Q: What does ML-r2SCAN give for tetragonal La-Er-Al compound LaErAl in P4/nmm?
A: The bulk modulus is 46.1 GPa.

Task: estimate the ML-r2SCAN+rVV10 result for MgZrTi2Ga2Ge3 in P3m1.
Answer: bulk modulus 104 GPa

Task: estimate the ML-r2SCAN+rVV10 result for tetragonal Cs₂Na₂OBr₂ in I4/mmm.
Answer: bulk modulus 20.4 GPa

Q: What does ML-r2SCAN+U+rVV10 give for monoclinic rhenium(V) fluoride in C2/m?
A: The bulk modulus is 22.5 GPa.

Task: estimate the ML-r2SCAN result for tetragonal Sr-Ru-Cu-Ga compound Sr₂Ru₄CuGa₃ in P4̄m2.
Answer: bulk modulus 103 GPa

Q: What does ML-r2SCAN give for cubic Mg-Co-Ir-Rh compound MgCo₁₅Ir₂Rh₄ in Pm3̄m?
A: The bulk modulus is 206 GPa.

Q: What does ML-r2SCAN give for hexagonal strontium platinum copper phosphide Sr₂PtCuP₂ in P6̄m2?
A: The bulk modulus is 82 GPa.

Q: What does ML-r2SCAN give for triclinic NaUTaSnO₆ in P1̄?
A: The bulk modulus is 87 GPa.

Q: What does ML-r2SCAN+rVV10 give for hexagonal Ca₆Cd₅Bi₂Te₄S₁₀ in P6₃/mmc?
A: The bulk modulus is 48.7 GPa.

Task: estimate the ML-r2SCAN+rVV10 result for hexagonal In₇Ge₁₆Bi₈B in P6̄2c.
Answer: bulk modulus 48.2 GPa

Q: What does ML-r2SCAN give for monoclinic Y-In-Ir-Pd compound Y₄In₂Ir₅Pd₇ in C2/m?
A: The bulk modulus is 158 GPa.

Q: What does ML-r2SCAN+rVV10 give for rhombohedral As₂TeS₂ in R3̄m?
A: The bulk modulus is 40.5 GPa.

Task: estimate the ML-r2SCAN result for tetragonal Mn₈Ag₃TeAu₈ in P4/nmm.
Answer: bulk modulus 103 GPa

Q: What does ML-r2SCAN give for rhombohedral barium iron phosphide Ba₂FeP₁₆ in R3m?
A: The bulk modulus is 47.5 GPa.

Q: What does ML-r2SCAN+rVV10 give for BaInCu2Bi4Pt2 in P21/m?
A: The bulk modulus is 75 GPa.

Q: What does ML-r2SCAN give for MgB3N4 in P-43m?
A: The bulk modulus is 265 GPa.